Learned estimates of DFT results for real and hypothetical materials (not first-principles results):

Calculations on Ca2Si3C2O3 [R-3m] with ML-r²SCAN yield a cohesive energy of 6.01 eV/atom.
With ML-r²SCAN, we obtain for Ga9 La9 Ti2 W4 [P-62m] a least unscreened plasma energy over polarisations of 1.67 eV.
Calculations on Hf1 Mg1 Y2 [P-6] with ML-r²SCAN yield a universal anisotropy index of 0.53.
Calculations on Ge1 Mn1 O6 Rh1 [P42nm] with ML-r2SCAN+U shifted to the HSE06 gap yield a refractive index at 589 nm (across c) of 2.61.
Calculations on Cd2OS [I-42d] with ML-r2SCAN+rVV10 yield a mean phonon frequency of 215 cm-1.
Calculations on a neutral Sc monovacancy (V_Sc) in Sc5 Se5 Sn1 [C2/m] (Sc-rich) with ML-r²SCAN yield a change of net moment of 0.00 μB.
With ML-r²SCAN, we obtain for Al2SeO4 [Pnma] an ionic permittivity of 6.0.
With ML-r2SCAN+rVV10, we obtain for Hg(PO3)(OH) [P21/c] an estimated least direct gap with spin-orbit coupling of 2.55 eV.